Estimates, from a fitted model

# ML-estimated band gap [electronvolts]; ML-estimated Debye characteristic temperature [kelvins]; ML-estimated melting temperature [K]; ML-estimated high-frequency dielectric constant
In2S2.71Te0.29 = 1.91, 217, 1197, 6.3
LaP4NO12 = 5.61, 376, 997, 2.58
Tl6Se3I2Br20 = 1.96, 113, 562, 5.3
AgGaSeS = 2.20, 221, 1134, 6.3
Cu0.5GePb1.25Fe0.5S4 = 1.42, 226, 1059, 8.0
Ba2SiTe2S2 = 2.42, 181, 1385, 5.6
Ag0.92Cu0.08I = 2.69, 107, 719, 4.53
Cs3Nb9(SO8)4 = 3.35, 339, 1259, 3.99
YbHo4NO9 = 3.01, 381, 2061, 3.75
Na2Ca3(SO3)4 = 5.49, 388, 1011, 2.64
Se0.95S0.05 = 1.91, 150, 466, 8.3
Li2SiTe3 = 1.83, 171, 834, 6.0
Al0.15Cd0.85Sb0.1Te0.9 = 1.44, 166, 1139, 7.7
Ba2InF7 = 7.15, 285, 1346, 2.33
Bi0.38Dy0.62VO4 = 2.72, 361, 1636, 4.63